Values estimated by a neural network for real and hypothetical materials

amorphous Mg65Mo19Zr16 oxide | ML-r2SCAN+rVV10 (remark: a learned potential made the glass) | per-atom formation energy -2.90 eV atom⁻¹
trigonal AlGaZn (space group P3m1, trigonal), (11$\bar{2}$1)-oriented surface | ML-r²SCAN | work function Φ 4.14 eV